Estimates, from a fitted model

ML-estimated melting point [K]:
Nb2CdCl12 (niobium cadmium chloride), 549
Ta2S5 (tantalum sulfide), 1428
DyTe3Cl15, 508
Y6Fe2Ge (yttrium iron germanide), 1331
CrNiGe (chromium nickel germanide), 1302
intermetallic ErZn13, 1019
Cs2KTlF6 (cesium potassium thallium fluoride), 1124
LaCl13 (lanthanum chloride), 323
intermetallic Mg126Co13, 840
InSeBr, 910
TaCl8 (tantalum chloride), 386
AgTi(PSe3)2, 930
intermetallic YbNi, 1197
Nb6O5, 2167
Na8CeO6 (sodium cerium oxide), 1287
K2NaFeF6 (potassium sodium iron fluoride), 1072
Cd0.74Ag0.26, 685
TbO13 (terbium oxide), 414
ErLa2S2Br3Cl2, 1190
intermetallic Ce6Mn, 751
K2MoBr6 (potassium molybdenum bromide), 786
ScB (scandium boride), 2191
Sr3Al3N5, 1929
Na2CdSnSe4 [Pmn21], 999
intermetallic Bi4MoIr10W3, 1680
BH2BrC7OF4, 490
NaY2O3H [Immm], 1773
MoBr4, 592
CsSr4Sc2F15 (cesium strontium scandium fluoride), 1297
HBa4(BN2)3, 1376
CaMn5, 1317
intermetallic Sc2Zr, 1661